# Learned estimates of DFT results

With ML-r2SCAN+rVV10, we obtain for amorphous Al68Ti32 oxide (remark: a learned potential made the glass) an E of 150 GPa.

Calculations on amorphous niobium titanium lanthanum oxide (Nb0.5Ti0.36La0.14O2.18) with ML-r2SCAN+rVV10 (remark: a learned potential made the glass) yield an E of 88 GPa.

Calculations on amorphous Ti50Ta27Ge23 oxide with ML-r2SCAN+rVV10 (remark: a learned potential made the glass) yield an E of 92 GPa.

Calculations on amorphous Co-Ti (18 at.% Ti, balance Co) with ML-r²SCAN (remark: a learned potential made the glass; the modulus is about 15% above a fully relaxed glass's) yield an E of 153 GPa.

Calculations on amorphous Si-H-Ta-O (9 at.% H, 6 at.% Ta and 5 at.% O, balance Si, ρ = 2.040 g/cm³) with ML-r2SCAN+rVV10 (remark: a learned potential made the glass) yield an E of 89 GPa.

Calculations on amorphous In81Sn13Ge6 oxide with ML-r2SCAN+rVV10 (remark: a learned potential made the glass) yield an E of 109 GPa.

Calculations on amorphous Ge-As-Te-S (29 at.% As, 24 at.% Te and 14 at.% S, balance Ge) with ML-r2SCAN+rVV10 (remark: a learned potential made the glass) yield an E of 30 GPa.

Calculations on amorphous SiBON (25.6 at.% Si, 9.9 at.% B, 61.2 at.% O and 3.2 at.% N) with ML-r2SCAN+rVV10 (remark: a learned potential made the glass) yield an E of 56 GPa.

With ML-r2SCAN+rVV10, we obtain for amorphous lanthanum zirconium silicon germanium oxide (La0.7Zr0.12Si0.1Ge0.08O1.65) (remark: a learned potential made the glass) an E of 84 GPa.

Calculations on amorphous Ba54N26Y20 at 2.785 g/cm³ with ML-r2SCAN+rVV10 (remark: a learned potential made the glass) yield an E of 46 GPa.

With ML-r2SCAN+rVV10, we obtain for amorphous Hf69Al27Si4 oxynitride with 44% N (remark: a learned potential made the glass) an E of 166 GPa.

With ML-r2SCAN+rVV10, we obtain for amorphous germanium indium tin oxide (Ge0.44In0.31Sn0.25O1.845) (remark: a learned potential made the glass) an E of 95 GPa.

Calculations on amorphous titanium zirconium aluminum oxide (Ti0.43Zr0.32Al0.25O1.875) with ML-r2SCAN+rVV10 (remark: a learned potential made the glass) yield an E of 136 GPa.

Calculations on amorphous ZrAlSiHfON (14.5 at.% Zr, 13.3 at.% Al, 9 at.% Si, 2.4 at.% Hf, 38.9 at.% O and 21.9 at.% N) with ML-r2SCAN+rVV10 (remark: a learned potential made the glass) yield an E of 151 GPa.

Calculations on amorphous Si-N-Ti-H (22 at.% N, 18 at.% Ti and 15 at.% H, balance Si, ρ = 2.283 g/cm³) with ML-r2SCAN+rVV10 (remark: a learned potential made the glass) yield an E of 122 GPa.

Calculations on amorphous Se-Si-Sn (15 at.% Si and 11 at.% Sn, balance Se) with ML-r2SCAN+rVV10 (remark: a learned potential made the glass) yield an E of 14 GPa.

Calculations on amorphous Zr-P-Pt (23 at.% P and 17 at.% Pt, balance Zr) with ML-r²SCAN (remark: a learned potential made the glass; the modulus is about 15% above a fully relaxed glass's) yield an E of 118 GPa.

With ML-r2SCAN+rVV10, we obtain for amorphous lead niobium oxide (Pb0.52Nb0.48O1.72) (remark: a learned potential made the glass) an E of 41 GPa.

With ML-r²SCAN, we obtain for amorphous Mo67In27Al6 (remark: a learned potential made the glass; the modulus is about 15% above a fully relaxed glass's) an E of 118 GPa.

Calculations on amorphous Fe58As23Ti9In10 with ML-r²SCAN (remark: a learned potential made the glass; the modulus is about 15% above a fully relaxed glass's) yield an E of 94 GPa.

Calculations on amorphous SiBaTeON (27.6 at.% Si, 8.9 at.% Ba, 2.3 at.% Te, 45.9 at.% O and 15.3 at.% N) with ML-r2SCAN+rVV10 (remark: a learned potential made the glass) yield an E of 74 GPa.

Calculations on amorphous ZrHfON (24.9 at.% Zr, 10.2 at.% Hf, 54.5 at.% O and 10.4 at.% N) with ML-r2SCAN+rVV10 (remark: a learned potential made the glass) yield an E of 148 GPa.

With ML-r2SCAN+rVV10, we obtain for amorphous Si42Zr26B18Hf14 oxide (remark: a learned potential made the glass) an E of 76 GPa.

Calculations on amorphous Ge10Sb16Se74 with ML-r2SCAN+rVV10 (remark: a learned potential made the glass) yield an E of 16 GPa.